ML-r2SCAN+rVV10 predicts that a (110)-oriented surface of SnTi₃O₈ (tin titanium oxide) [No. 122] has a γ_surf of 1.16 J/m².

ML-DFT-r2SCAN predicts that the (101̄0) intermetallic Sr₂Sn surface [No. 194] has a γ_surf of 0.58 J/m².

ML-r2SCAN+rVV10 predicts that the (201) surface of BeSnAs2 [P-4m2] has a γ_surf of 1.02 J/m².

ML-r2SCAN+rVV10 predicts that a (100)-oriented surface of AgGaAlP₅ (silver gallium aluminum phosphide) [No. 82] has a γ_surf of 0.98 J/m².